| Crystal | Space group | System | Functional | Remark | Result |
|---|---|---|---|---|---|
| HfBi$_2$O$_5$(SeO$_3$)$_2$ | P-1 | - | ML-r²SCAN+rVV10 | - | electron band mass 1.2 m0 |
| Cu(111) on CaMoO4(001) (scheelite structure) | - | - | ML-r²SCAN+rVV10 with HSE06 band edges | - | Schottky barrier height for electrons 0.6 eV |
| Sc$_{0.6}$Si$_{0.4}$O$_{1.7}$/4H-SiC insulator-semiconductor interface | - | - | ML-r²SCAN with hybrid band edges | a learned potential made the glass; this method failed a lab check | CBM of Sc$_{0.6}$Si$_{0.4}$O$_{1.7}$ relative to 4H-SiC 1.6 eV |
| Zr$_2$Ni$_9$Al | P4/mmm | - | ML-r2SCAN meta-GGA | - | plasma energy 2.5 eV |
| RuCuSb6 | C2/m | (001) surface | ML-r²SCAN+rVV10 | - | E$_{vac}$ − E$_F$ 4.7 eV |
| LiY$_7$SiAg$_2$S$_5$ (102) surface | P4$_2$/mcm | - | ML-r2SCAN meta-GGA | - | E$_{vac}$ − E$_F$ 3.0 eV |
| Fe7LaN2 | Fm-3m | - | ML-r2SCAN meta-GGA | - | bulk modulus B$_0$ 161 GPa |
| SrIn$_2$O$_4$ (011) surface | P2$_1$/c | - | ML-DFT (PBEsol) | - | ionization potential 5.2 eV |
| ZrGeSiO$_6$ | P312 | - | ML-DD-RSH-CAM with spin-orbit coupling | - | predicted bandgap energy 6.8 eV |
| Cs$_2$CaSr$_2$Se$_4$ | C2/m | - | ML-r²SCAN+rVV10 | - | electron band mass 0.5 m0 |
| Mg$_2$Ga$_4$SiGe | Amm2 | - | ML-r2SCAN meta-GGA | - | predicted bandgap energy 0.0 eV |
| Hf$_4$Ti$_3$N$_5$ (0001) surface | P-3m1 | - | ML-r2SCAN meta-GGA | - | oxygen adsorption energy calculated with the r²SCAN functional -3.5 eV |
| LiPr(CN$_2$)$_2$ | P2$_1$/m | evaluated at temperature T = 300 K | ML-r2SCAN meta-GGA | - | isotopically pure lattice thermal conductivity 5 W/(m K) |
| film of WN on Cd$_2$SeTe(001) | - | - | ML-r2SCAN meta-GGA | - | interface energy -0.7 J/m² |
| ordered Cd$_{0.5}$Hg$_{0.5}$S | I-42d | - | ML-HSEsol | - | static k value 13 |
| hexagonal MgTe(11-20) on a rhombohedral Bi$_2$Te$_3$(0001) substrate | - | - | ML-r²SCAN+rVV10 with HSE06 band edges | - | VBM of MgTe relative to Bi$_2$Te$_3$ -0.4 eV |
| RbCr$_3$O$_5$ | P2$_1$3 | - | ML-r2SCAN meta-GGA | - | average LTC at 300 K excluding isotope scattering, from r2SCAN Boltzmann transport calculations 11 W/(m K) |
| largely disordered CrHf gate electrode on ZrO$_2$, with 7 O/nm² at the interface | - | - | ML-r2SCAN meta-GGA | a learned potential made the glass | rigid work of separation 3.8 J/m² |
| Al1 O3 Ti1 | Pnma, no. 62 | (010) surface, from the bulk band edges | ML-HSE06 hybrid DFT | - | ionization potential 4.1 eV |
| Ta$_2$Nb$_5$Co$_3$Pd$_7$ | R-3m | - | ML-r²SCAN+rVV10 | - | G 80 GPa |
| amorphous SiO$_2$/HfO$_2$ interface modified by an oxide layer of 50 at.% Te and 50 at.% Lu on a cation basis | - | - | ML-r2SCAN meta-GGA | a learned potential made the glass; this method failed a lab check; the HfO2 is largely crystalline | threshold voltage shift -0.46 V |
| C11H10ClNO2S | P-1 | - | ML-r²SCAN+rVV10 | - | electron band mass 7 m0 |
| cubic K$_2$Te(110) on a rhombohedral BaTiO$_3$(11-20) substrate | - | - | ML-r²SCAN+rVV10 with HSE06 band edges | - | VBM of K$_2$Te relative to BaTiO$_3$ 1.9 eV |
| Nb$_2$V$_4$W$_3$ | P-3m1 | - | ML-r2SCAN meta-GGA | - | predicted bandgap energy 0.0 eV |